Estimates, from a fitted model

Columns: ML-estimated enthalpy of formation [eV/atom]; ML-estimated highest phonon frequency [cm⁻¹]; ML-estimated volume per atom [Å³]; ML-estimated modulus of compression [GPa]; ML-estimated Debye temperature [kelvins]
TlO (Fd-3m, No. 227) | -0.77 414 17.3 70 170
Zr2O (R-3m, No. 166) | -2.0 423 15.8 162 440
Ba15NdBi3P27 | -1.0 433 28 43.2 240
SrNaPO4 | -3.0 1092 12.8 72 460
Sb2Rh3 | -0.49 261 16.9 161 270
HfTe | -0.80 178 23 107 280
SnZrO4 (I41/a) | -2.9 734 11.5 201 520
RhBr3 | -0.59 247 26 23.5 160